crystal  space group  case  functional  remark  result
cubic cadmium selenide (CdSe)  F-43m  missing selenium atom, growth conditions giving the lowest defect formation energy  ML-r2SCAN+rVV10 with HSE06 band edges  further charges may be stable  formation energy ΔE_f with the Fermi level at the center of the bandgap 1.13 eV
(112)-oriented tetragonal CrPt7 surface  P4/mmm  -  ML-RPBE  -  work function 5.28 eV
Nb0.6Al0.31Mo0.09 amorphous alloy  -  -  ML-r2SCAN  a learned potential made the glass  ΔE_f -0.06 eV/atom
Ir(111) [Fm-3m]/TiW(110) [Fd-3m] [bcc (110)], coincidence cell 4  -  -  ML-r2SCAN+rVV10  this method failed a lab check  work of separation 6.56 J m⁻²